# Properties predicted by machine learning for possibly hypothetical materials

amorphous Al-Ba-Ga-O (cation ratio Al:Ba:Ga = 57:38:5) was studied in ML-r²SCAN (remark: a learned potential made the glass), where its DC dielectric constant equals 11.2.

Within ML-r2SCAN+rVV10 with HSE06 band edges, the orthorhombic YGe3 (021)/half-Heusler LiZnP (110) contact (remark: this method failed a lab check) is found to have a Schottky barrier height for electrons of 0.99 eV.

Within ML-r²SCAN, Y2PdSn2 (C2/m) is found to have a bulk modulus of 83 GPa.

The (010) face of FeGaGeO5 (Pnma) was studied in ML-r²SCAN, where its E_vac − E_VBM equals 7.55 eV.

F in the Cu matrix (T = 500 K) was studied in ML-r²SCAN, where its ΔG_seg at grain boundaries equals -0.97 eV.

Within ML-r²SCAN, Ag3In/CdTe (110) is found to have an interface energy E_int of 0.51 J/m2.

K2Pt3Bi3 (P63/mcm) was studied in ML-r²SCAN, where its Drude plasma frequency equals 2.78 eV.

Within ML-r²SCAN, SrAg3As2 (Cmcm) is found to have a Drude plasma frequency of 2.93 eV.